Estimates from a network trained on simulations for possibly hypothetical materials:

According to ML-r²SCAN+rVV10, bilayer NbFeTe4 (remark: this method failed a lab check) has a work of separation of 0.365 J/m².
According to ML-r²SCAN with HSE06 band edges, a Cr atom occupying a Cu lattice site in HgCu$_{2}$GeS$_{4}$ (I$\bar{4}$2m) (remark: further charges may be stable) has a transition level above valence band (+1/0) of 0.93 eV.
According to ML-DFT (r2SCAN), Cr at infinite dilution in Ti (P6$_{3}$/mmc) has a heat of solution from its element of 0.58 eV.
At the ML-DFT (r2SCAN) level, MgZn3 (I4/mmm) shows a plasma frequency of 8.96 eV.
At the ML-DFT (r2SCAN) level, amorphous Mo38Co62 (remark: a learned potential made the glass) shows a formation energy of 0.24 eV/atom.
According to ML-DFT (r2SCAN), Ni$_{27}$Cd$_{2}$HfY$_{4}$Ca$_{2}$ (P4/mmm) has a plasma frequency of 2.84 eV.
According to ML-r²SCAN+rVV10, the Dy$_{2}$Se$_{2}$Te(021) surface (Pnma) (remark: 4f levels left out) has an ionization potential of 5.64 eV.
At the ML-hybrid DFT (HSE06) level, Bi2MgHfO6 (P-1) (remark: without LO-TO splitting) shows a highest zone-center phonon of 699 cm-1.